Task: estimate the ML model of a dielectric-dependent hybrid + spin-orbit coupling result for the Ag0.5K0.5TaO3–KNbO3 heterointerface grown on Ba0.5Pb0.5TiO3(001) (remark: this method failed a lab check).
Answer: electron barrier from the first layer into the second -0.75 eV